Approximate values from a learned model for materials that may not exist (not simulated directly)

compound; method; remark; energy of formation [eV/atom]
melt-quenched amorphous Sb–Te–Se (18 at.% Sb, 20 at.% Te and 62 at.% Se); ML-r2SCAN+D3; a learned potential made the glass; -0.02
melt-quenched amorphous As–Sb–S (8 at.% As, 6 at.% Sb and 86 at.% S); ML-r2SCAN+D3; a learned potential made the glass; 0.02
melt-quenched amorphous SiTaTiOx (Si:Ta:Ti = 64:33:3); ML-r²SCAN; a learned potential made the glass; -2.93
melt-quenched amorphous Ga–Se (23 at.% Ga and 77 at.% Se); ML-r2SCAN+D3; a learned potential made the glass; -0.26
amorphous Sb85Ta15 oxynitride with 36% N; ML-r²SCAN; a learned potential made the glass; -1.31
melt-quenched amorphous Sb–Te–S (13 at.% Sb, 30 at.% Te and 57 at.% S); ML-r2SCAN+D3; a learned potential made the glass; -0.01
melt-quenched amorphous LaSiAlOx (La:Si:Al = 38:35:27); ML-r²SCAN; a learned potential made the glass; -3.32
melt-quenched amorphous LaSiTiOx (La:Si:Ti = 64:26:10); ML-r²SCAN; a learned potential made the glass; -3.47